formula, space group, functional, estimated band gap [eV]
KHgIBr2, P2_1/m, ML-HSE, 2.95
Ni6GeO8, Cmmm, ML-HSE, 4.16
C10H10ClN3O2S, P-1, ML-HSE, 3.85
K4La3GaS8, R-3m, ML-HSE, 2.02
K2FeAlSi4O12, C2, ML-HSE, 4.43
Bi2OSe2, P4/nmm, ML-G0W0 with spin-orbit coupling, 0.79
In2RaBe2F8, R-3m, ML-HSE, 4.28
GaIrSe3, Pnma, ML-HSE, 2.00